Compound; Space group; Theory; ε_s
monoclinic Sr₂FeGa₃O₈ (strontium iron gallium oxide); P2₁; ML-r2SCAN+U and HSE06; 10.2
monoclinic Al3 Gd2 O15 Sc1 Sr6; C2; ML-r2SCAN meta-GGA; 19.8
triclinic CuC₂WH₂Br; P1̄; ML-r2SCAN and r2SCAN+rVV10; 7.7
monoclinic As2 Mn6 O14 Te1; C2/c; ML-r2SCAN+U and HSE06; 11.7
orthorhombic B1 Ge1 O5 Y1; Pbam; ML-r2SCAN meta-GGA; 11.3
monoclinic La₂NiRuO₆ (lanthanum nickel ruthenium oxide); P2₁/c; ML-PBEsol+U; 22.3
NiSnO2; P1; ML-r2SCAN+U and HSE06; 21.0
monoclinic Fe₂V₂O₇ (iron vanadium oxide); C2/m; ML-r2SCAN+U and HSE06; 21.4